Rough figures, taken from calculations and perturbed at random

| crystal | space group | system | method | remark | result |
|---|---|---|---|---|---|
| wurtzite GaN | P63mc | F on N's site next to Zn on Ga's site | approximate hybrid DFT (HSE06) | - | transition level above valence band (+1/-1) 3.17 eV |
| monoclinic ZrO2 | P21/c, monoclinic | nitrogen-on-oxygen substitution neighboring a lanthanum-on-zirconium substitution | approximate hybrid DFT (HSE06) | - | transition level above valence band (+3/+1) 1.98 eV |
| monoclinic HfZrO4 | Pc, monoclinic | yttrium-on-zirconium substitution neighboring a tungsten-on-hafnium substitution, long-range-ordered alloy | approximate hybrid DFT (HSE06) | - | transition level above valence band (+1/0) 3.23 eV |
| hexagonal La2O3 | - | germanium-on-lanthanum substitution neighboring an aluminum-on-lanthanum substitution | approximate hybrid DFT (HSE06) | - | transition level above valence band (-1/-3) 4.36 eV |
| cubic Y2O3 | Ia-3 | Ge on Y's site next to Hf on Y's site | approximate hybrid DFT (HSE06) | - | transition level above valence band (-1/-2) 5.27 eV |
| 4H-SiC | P63mc | As on Si's site next to O on C's site | approximate hybrid DFT (HSE06) | - | transition level above valence band (+2/+1) 0.69 eV |
| low quartz (SiO2) | - | nitrogen-on-oxygen substitution neighboring a fluorine-on-oxygen substitution | approximate hybrid DFT (HSE06) | F_O–N_O(+1) has rearranged away from the named sites; F_O–N_O(0) has rearranged away from the named sites | transition level above valence band (+1/0) 0.92 eV |
| monoclinic InGaZnO4 | P2/m, monoclinic | fluorine interstitial neighboring an aluminum-on-gallium substitution, long-range-ordered alloy | approximate hybrid DFT (HSE06) | Al_Ga–F_i can rearrange into a lower defect | transition level above valence band (0/-1) 1.34 eV |
| ferroelectric orthorhombic HfO2 | - | titanium-on-hafnium substitution | approximate hybrid DFT (HSE06) | - | transition level above valence band (+1/0) 0.12 eV |
| AlN | - | lithium-on-aluminum substitution neighboring a hafnium-on-aluminum substitution | approximate hybrid DFT (HSE06) | - | transition level above valence band (+1/0) 0.38 eV |
| C-type Sc2O3 | - | zirconium-on-scandium substitution neighboring an aluminum-on-scandium substitution | approximate hybrid DFT (HSE06) | - | transition level above valence band (+1/0) 5.43 eV |
| tetragonal ZrSiO4 | I41/amd, tetragonal | oxygen vacancy neighboring an oxygen vacancy | approximate hybrid DFT (HSE06) | - | transition level above valence band (+4/+1) 3.3 eV |
| 2H-WS2 | P63/mmc | Cl on S's site next to Cl on S's site | approximate hybrid DFT (HSE06) | Cl_S–Cl_S(+2) has its parts in two layers | transition level above valence band (+2/+1) 0.82 eV |
| rhombohedral LaAlO3 | R-3c | N on O's site next to a vacancy of Al | approximate hybrid DFT (HSE06) | - | transition level above valence band (+1/-3) 2.6 eV |
| ZnTe | - | zinc vacancy neighboring a nitrogen-on-tellurium substitution | approximate hybrid DFT (HSE06) | N_Te–v_Zn(+1) can rearrange into a lower defect; the host may rearrange around N_Te–v_Zn(+1); N_Te–v_Zn can rearrange into a lower defect | transition level above valence band (+1/0) -0.01 eV |
| beta-Ga2O3 | C2/m | Cl on O's site next to Li on Ga's site | approximate hybrid DFT (HSE06) | the host may rearrange around Cl_O–Li_Ga(+2) | transition level above valence band (+2/+1) 0.76 eV |
| β-Si3N4 | - | phosphorus-on-silicon substitution neighboring an oxygen-on-nitrogen substitution | approximate hybrid DFT (HSE06) | some electrons of O_N–P_Si(-4) may be the host's own; O_N–P_Si(-4) may not be converged | transition level above valence band (-2/-4) 5.14 eV |
| GaAs | - | gallium vacancy neighboring an arsenic vacancy | approximate hybrid DFT (HSE06) | - | transition level above valence band (+1/0) 0.73 eV |
| zinc-blende InP | F-43m | vacancy of In next to a vacancy of P | approximate hybrid DFT (HSE06) | v_In–v_P(+2) can rearrange into a lower defect; at or just beyond a band edge in HSE06 | transition level above valence band (+2/+1) -0.11 eV |
| MgO | - | hydrogen interstitial neighboring a magnesium vacancy | approximate hybrid DFT (HSE06) | - | transition level above valence band (0/-1) 0.94 eV |
| CaF2 | Fm-3m | O on F's site next to O on F's site | approximate hybrid DFT (HSE06) | - | transition level above valence band (0/-2) 4.96 eV |
| diamond (C) | - | monovacancy neighboring arsenic at a substitutional site | approximate hybrid DFT (HSE06) | - | transition level above valence band (0/-1) 1.63 eV |
| Si2N2O | Cmc21 | F on O's site | approximate hybrid DFT (HSE06) | - | transition level above valence band (+1/-1) 3.88 eV |